These calculated values have been blurred a little, so none is exact.

Here the binding energy of the complex (P_Si^{-1} + P_Si^{-1} → (P_Si–P_Si)^{-2}, positive = bound) for P on Si's site next to P on Si's site in ZrSiO4 (I41/amd) is given by approximate DFT (r2SCAN) as -0.37 eV.
For N on O's site next to a vacancy of O in anatase TiO2 (I41/amd) (remark: N_O–v_O(+1) is lower with its parts further apart; a level of N_O–v_O may be missing), approximate hybrid DFT (HSE06) gives the binding energy of the complex (neutral defects, positive = bound) as about 2.5 eV.
Applied to titanium-vacancy-assisted migration of titanium-site tantalum in rock-salt TiC (remark: The search reached its limit of time before it had tried every likely hop, so a lower path is likelier than usual; The C atoms round a vacancy of Ti can bond to each other in many ways, of which a search meets only some), approximate DFT (r2SCAN) gives the migration barrier for 3D percolation as 6.8 eV.
Estimated (−3/−4) thermodynamic transition level below the conduction band edge for Sc on Si's site next to a vacancy of Si in 4H-SiC (P63mc) (remark: Sc_Si–v_Si(-3) can rearrange into a lower defect; Sc_Si–v_Si(-4) may not be converged; Sc_Si–v_Si can rearrange into a lower defect) (approximate hybrid DFT (HSE06)): -0.1 eV.
In the approximate r2SCAN+rVV10 with HSE06 band edges description of the 2D heterostructure GaTe/Bi2Te3 (remark: this method failed a lab check: barrier for holes), the hole barrier from the bottom layer into the top layer is 0.0 eV.
When Sn in place of Ga or In at the interface of In0.25Ga0.75As on GaAs(001) (0.78×10¹⁴ per cm²) is treated with approximate DFT (r2SCAN), the E(solute at interface) − E(solute in bulk In0.25Ga0.75As) is 0.10 eV.
Here the metastable (−2/−3) thermodynamic transition level below the conduction band edge for a vacancy–hydrogen defect pair (Va_Hf–H_i) in monoclinic HfO2 (P21/c) is given by approximate hybrid DFT (HSE06) as 4.0 eV.
With exchange and correlation described by approximate PBE0, the (−2/−3) thermodynamic transition level above the valence band edge for Zr on La's site next to a vacancy of O in hexagonal La2O3 (P-3m1) is about 5.6 eV.
With exchange and correlation described by approximate DFT (r2SCAN), the (+2/+1) thermodynamic transition level above the valence band edge for W on Hf's site next to a vacancy of Hf in monoclinic HfO2 (P21/c) (remark: W_Hf–v_Hf(+2) can rearrange into a lower defect; the host may rearrange around W_Hf–v_Hf(+2); a lower state of W_Hf–v_Hf(+2) may be missing; the host may rearrange around W_Hf–v_Hf(+1); W_Hf–v_Hf can rearrange into a lower defect) is about 0.23 eV.
Approximate r2SCAN with hybrid band edges conduction band discontinuity (barrier for electrons) for the interface between La0.9Be0.1O0.88N0.38 and GaN (remark: a learned potential made the glass; this method failed a lab check: barrier for electrons): about 1.48 eV.
System: a silicon–yttrium defect pair (Si_Hf–Y_Hf) in baddeleyite-type HfO2; functional: approximate hybrid DFT (HSE06); acceptor ionization energy (0/−1): about 0.7 eV.
